# Machine-learning estimates (not calculations)

We ran ML-r²SCAN on neutral V_{Au} in Au7Ag [Fm-3m] (Au-rich) and found that its formation energy E_f is 0.42 eV.
When neutral V_{Pb} in Ca3Pd4Pb13 [P4_2/mmc] (Pb-rich) is calculated with ML-r²SCAN, the formation energy E_f is 0.53 eV.
When neutral V_{Ni} in TiIrNiSi [F-43m] (Ni-rich) is calculated with ML-r²SCAN, the formation energy E_f is -0.13 eV.
When neutral V_{O} in Mg2ZnGe3O9 [Amm2] (O-rich) is calculated with ML-r²SCAN, the formation energy E_f is 3.38 eV.
When neutral V_{Sb} in YCuSb2 [P4/nmm] (Sb-rich) is calculated with ML-r²SCAN, the formation energy E_f is 0.88 eV.
When neutral V_{N} in Sc4ZrN5 [I4/mmm] (N-rich) is calculated with ML-r²SCAN, the formation energy E_f is 4.04 eV.
When neutral V_{Sr} in Sr5Sn2O9 [P321] (Sr-rich) is calculated with ML-r²SCAN, the formation energy E_f is 8.77 eV.
We ran ML-r²SCAN on neutral V_{Ag} in BiAg3S4 [I-42m] (Ag-rich) and found that its formation energy E_f is 0.88 eV.
We ran ML-r²SCAN on neutral V_{O} in ZnP3O9 [Cc] (O-rich) and found that its formation energy E_f is 0.54 eV.
We ran ML-r²SCAN on neutral V_{Sb} in SbO(NO4) [P2_12_12_1] (Sb-rich) and found that its formation energy E_f is 9.49 eV.
We ran ML-r²SCAN on neutral V_{Sc} in SrSc2S4 [Fd-3m] (Sc-rich) and found that its formation energy E_f is 8.81 eV.
When neutral V_{Ca} in Ca2Si5As8 [Cc] (Ca-rich) is calculated with ML-r²SCAN, the formation energy E_f is 4.14 eV.
When neutral V_{Mg} in MgSn [P6/mmm] (Mg-rich) is calculated with ML-r²SCAN, the formation energy E_f is 0.56 eV.
We ran ML-r²SCAN on neutral V_{S} in Ti8PdS8 [Fm-3m] (S-rich) and found that its formation energy E_f is 3.57 eV.
We ran ML-r²SCAN on neutral V_{F} in Rb3YF6 [P2_1/c] (F-rich) and found that its formation energy E_f is 6.51 eV.
We ran ML-r²SCAN on a neutral Y vacancy in YInO2F2 [P-4m2] (Y-rich) and found that its formation energy E_f is 14.96 eV.